Estimates for ideal, clean interfaces

cubic NiO(100) grown on tetragonal LaSF(001) was studied in surrogate r²SCAN+rVV10, where its ideal work of separation equals 0.7 J/m2.
Within surrogate r²SCAN+rVV10, Cmc21 WP2(111) on P-3m1 Sm2O2S(0001) (remark: this method failed a lab check: work of separation) is found to have an ideal work of separation of 1.29 J/m2.
Within surrogate r²SCAN+rVV10, cubic Ti₃AlC(100) grown on cubic SrHg(100) is found to have an ideal work of separation of 1.89 J/m2.
Ag(111) on fluorite-type CaF₂(110) was studied in surrogate r²SCAN+rVV10 (remark: this method failed a lab check: a work of adhesion's change between two substrates), where its ideal work of separation equals 0.48 J/m2.
Within surrogate r²SCAN+rVV10, Pm-3m ThTe(110) on F-43m SiGe(110) (remark: this method failed a lab check: work of separation) is found to have an ideal work of separation of 2.18 J/m2.
Within surrogate r²SCAN+rVV10, P4/mmm Ba2Nb5O9(001) on P-3m1 Sc2C(0001) is found to have an ideal work of separation of 2.34 J/m2.
Within surrogate r²SCAN+rVV10, orthorhombic La₃TaO₇(001) grown on cubic CaF₂(110) is found to have an ideal work of separation of 1.75 J/m2.
rhombohedral PtCoO₂(011̄2) grown on cubic PtIn₂(110) was studied in surrogate r²SCAN+rVV10, where its ideal work of separation equals 1.89 J/m2.
I41/amd BaCu2O2(001) on Fm-3m NiO(100) was studied in surrogate r²SCAN+rVV10, where its ideal work of separation equals 1.11 J/m2.
Within surrogate r²SCAN+rVV10, I41/amd Sn(101) on Cmcm TlI(010) (remark: this method failed a lab check: work of separation) is found to have an ideal work of separation of 0.4 J/m2.
P63/mmc Mg(0001) on P63/mmc Sr(10-10) was studied in surrogate r²SCAN+rVV10, where its ideal work of separation equals 1.04 J/m2.
Within surrogate r²SCAN+rVV10, orthorhombic HfSi₂(021) grown on rhombohedral CuGaO₂(011̄2) (remark: this method failed a lab check: work of separation) is found to have an ideal work of separation of 1.07 J/m2.
orthorhombic NiGe(001) grown on hexagonal TiB₂(101̄1) was studied in surrogate r²SCAN+rVV10, where its ideal work of separation equals 2.66 J/m2.
Within surrogate r²SCAN+rVV10, cubic Ag(111) grown on tetragonal Mo₃B₂(201) is found to have an ideal work of separation of 2.6 J/m2.
orthorhombic Pd₃Te₂(021) grown on cubic CoGa(110) was studied in surrogate r²SCAN+rVV10, where its ideal work of separation equals 2.2 J/m2.
Within surrogate r²SCAN+rVV10, P63/mmc Nb2AlC(0001) on P212121 Ag2SiO3(001) (remark: this method failed a lab check: work of separation) is found to have an ideal work of separation of 3.61 J/m2.